Crystal  Symmetry  System  Functional  Remark  Charge-state transition level (0/-1) referenced to the VBM [eV]
AgHgAlSe3  Cm  Ag vacancy  ML-DD-RSH-CAM  further charges may be stable  0.1
Cd2HgO3  R-3m  Ag_Hg defect  ML-r2SCAN with HSE06 band edges  further charges may be stable  0.9
BaSiN2  Cmce  K on Ba's site  ML-HSE06  further charges may be stable  0.2
Zn4TeS3  P-43m  Te_Zn defect  ML-HSE06  further charges may be stable  1.7
LaLi6As3  R3m  As_La defect  ML-r2SCAN with HSE06 band edges  further charges may be stable  1.0
Al3ScC3  P63/mmc  B_C defect  ML-r2SCAN with HSE06 band edges  further charges may be stable  0.0
Zn14Mg2Sm2BaTe20  C222  Zn_Te defect  ML-DD-RSH-CAM  further charges may be stable; 4f levels left out  1.7
Co2GeS4  I-42m  Co vacancy  ML-HSE06  further charges may be stable  0.9
In7AlAs8  F-43m  Mg on Al's site  ML-HSE06  further charges may be stable  0.0
VMgCuO4  Cmcm  Si_V defect  ML-r2SCAN with HSE06 band edges  further charges may be stable  0.9
Mo2O6·H2O  Cm  Mo_H defect  ML-r2SCAN with HSE06 band edges  further charges may be stable  3.4
RbBSe3  P21/c  Br_Se defect  ML-r2SCAN+rVV10 with HSE06 band edges  further charges may be stable  1.1
PbSe  Fm-3m  S_Se defect  ML-HSE06  further charges may be stable  1.1
KMgP3O9  P-6c2  Ge on P's site  ML-HSE06  further charges may be stable  1.7
Bi6HfO16P2  C2  La_Hf defect  ML-r2SCAN with HSE06 band edges  further charges may be stable  0.8
GaTaO4  P2/c  W on Ta's site  ML-r2SCAN with HSE06 band edges  further charges may be stable  4.4
Sn7TiO16  Immm  Co_Ti defect  ML-r2SCAN with HSE06 band edges  further charges may be stable  1.7
BaSb2F12  P-1  V_F defect  ML-r2SCAN+rVV10 with HSE06 band edges  further charges may be stable  5.4
RaSi6ON8  Imm2  N vacancy  ML-r2SCAN with HSE06 band edges  further charges may be stable  4.0
grossite Al4CaO7  -  Mg_Al defect  ML-HSE06  further charges may be stable  0.9
GeSeS  P21/c  N_Se defect  ML-HSE06  further charges may be stable  1.0
Ag3Ge5P6  I-43m  P vacancy  ML-r2SCAN with HSE06 band edges  further charges may be stable  0.2
Ga3Sr3SbSi2O14  P321  Cr_Sb defect  ML-r2SCAN with HSE06 band edges  further charges may be stable  2.5
CdCu2GeSe2S2  Fmm2  Al_Ge defect  ML-HSE06  further charges may be stable  0.0